Approximate values from a learned model (not calculations).

Crystal & Symmetry & System & Method & E$_{vac}$ − E$_{VBM}$ [eV] \\
\hline
Li2Cr2O7 & P-1 & (100) surface, from the bulk band edges & ML-r²SCAN & 8.32 \\
CdGe$_{6}$Te$_{7}$(0001) surface & R3m & from the bulk band edges & ML-HSE06 & 4.65 \\